These calculated values have been blurred a little, so none is exact

4H-SiC (P63mc), Ga on Si's site next to vanadium (V, which isn't a vacancy) on Si's site; approximate HSE06; binding energy (positive if they attract) (between neutral defects) 1.19 eV